Estimates for ideal, clean interfaces

crystal  method  remark  result
P6/mmm NbB2(0001)/Pn-3m Cu2O(111) junction  surrogate r2SCAN+rVV10  this method failed a lab check: work of separation  work of interfacial separation 4.1 J m⁻²
P4/mmm MnPt(110)/P63/mmc Hf2S(10-10) junction  surrogate r2SCAN+rVV10  -  work of interfacial separation 2.6 J m⁻²
Pm-3m CoAl(110)/F-43m YNiBi(110) junction  surrogate r2SCAN+rVV10  this method failed a lab check: work of separation  work of interfacial separation 2.4 J m⁻²
I4/mmm WSi2(001)/P4/mmm MnAl(001) junction  surrogate r2SCAN+rVV10  -  work of interfacial separation 4 J m⁻²
I4/mmm WSi2(101)/I41/amd MoB(001) junction  surrogate r2SCAN+rVV10  -  work of interfacial separation 3.7 J m⁻²
I4/mmm TiAl3(112)/Pm-3m MgPd(110) junction  surrogate r2SCAN+rVV10  -  work of interfacial separation 2.8 J m⁻²
P63/mmc Zn(0001) on Fm-3m Co2MnAl(111)  surrogate r2SCAN+rVV10  -  work of interfacial separation 3.2 J m⁻²
Fm-3m Ca(100) on Fm-3m Au(111)  surrogate r2SCAN+rVV10  -  work of interfacial separation 2.8 J m⁻²
P63/mmc SrAgP(10-12)/P4/nmm LaCuOSe(102) junction  surrogate r2SCAN+rVV10  -  work of interfacial separation 1.1 J m⁻²
P6422 TaSi2(0001)/P4/mbm Mo3B2(110) junction  surrogate r2SCAN+rVV10  -  work of interfacial separation 4.9 J m⁻²
F-43m BeSe(110) on F-43m BP(110)  surrogate r2SCAN+rVV10  -  work of interfacial separation 0.8 J m⁻²
Sr-terminated SrVO3(001) (cubic perovskite structure) covered by RuAl(110)  surrogate r2SCAN+rVV10  this method has passed no lab check, and failed one on pairs that react  work of separation (WoS) 1 J m⁻²
Fm-3m La(100) on Cmcm YGe3(010)  surrogate r2SCAN+rVV10  -  work of interfacial separation 2.9 J m⁻²
Pbcn V2C(110)/Pm-3m Cu3Au(100) junction  surrogate r2SCAN+rVV10  -  work of interfacial separation 3.9 J m⁻²
Pm-3n Mo3Si(110) on I4/mcm Mo5Si3(110)  surrogate r2SCAN+rVV10  -  work of interfacial separation 5.2 J m⁻²
I4/mmm WSi2(110)/Fm-3m Co2FeAl(110) junction  surrogate r2SCAN+rVV10  -  work of interfacial separation 4.2 J m⁻²
B-terminated ReB2(0001) (rhenium diboride structure) covered by Zr(0001)  surrogate r2SCAN+rVV10  this method has passed no lab check, and failed one on pairs that react  work of separation (WoS) 4.9 J m⁻²
Pm-3m NbO(100)/I-42m Cu2HgSiTe4(001) junction  surrogate r2SCAN+rVV10  this method failed a lab check: work of separation  work of interfacial separation 2.8 J m⁻²
P4/nmm TaMoN(001)/Ima2 Ba2In2O5(100) junction  surrogate r2SCAN+rVV10  this method failed a lab check: work of separation  work of interfacial separation 2.2 J m⁻²
P-43m Cu3NbSe4(110)/Fm-3m Tl2PtCl6(110) junction  surrogate r2SCAN+rVV10  -  work of interfacial separation 0.4 J m⁻²
I41/a CaMoO4(101) on P-3m1 MgBr2(0001)  surrogate r2SCAN+rVV10  -  work of interfacial separation 0.3 J m⁻²
Fm-3m TbTe(100)/Pnma CoB(001) junction  surrogate r2SCAN+rVV10  -  work of interfacial separation 2 J m⁻²
P63mc Ru7B3(10-10) on Pnma ScAlO3(100)  surrogate r2SCAN+rVV10  this method failed a lab check: work of separation  work of interfacial separation 2 J m⁻²
P-6m2 MoC(10-11) on P31c Si3N4(10-10)  surrogate r2SCAN+rVV10  this method failed a lab check: work of separation  work of interfacial separation 2.7 J m⁻²
Cmcm ScSi(010) on P-3m1 AgScSe2(10-14)  surrogate r2SCAN+rVV10  this method failed a lab check: work of separation  work of interfacial separation 1.4 J m⁻²
P-62m TaN(11-20)/Fm-3m Co(100) junction  surrogate r2SCAN+rVV10  -  work of interfacial separation 3.1 J m⁻²
Pm-3m MgPd(100)/Fm-3m Th(111) junction  surrogate r2SCAN+rVV10  -  work of interfacial separation 3.5 J m⁻²
I-42d MgSiAs2(101) on P-4m2 AlInAs2(100) [zincblende (110)]  surrogate r2SCAN+rVV10  -  work of interfacial separation 1 J m⁻²
B-terminated W2B(001) (CuAl2 structure) covered by Zr(0001)  surrogate r2SCAN+rVV10  this method has passed no lab check, and failed one on pairs that react  work of separation (WoS) 4.7 J m⁻²
Fm-3m Al(111)/P4/nmm ZrSiSe(001) junction  surrogate r2SCAN+rVV10  -  work of interfacial separation 0.6 J m⁻²
Pm-3m ThTe(110)/P-3m1 Ag2BaS2(0001) junction  surrogate r2SCAN+rVV10  this method failed a lab check: work of separation  work of interfacial separation 1.2 J m⁻²
Pm-3m PrMg(110)/I4/mmm Pt2Si(101) junction  surrogate r2SCAN+rVV10  -  work of interfacial separation 3.1 J m⁻²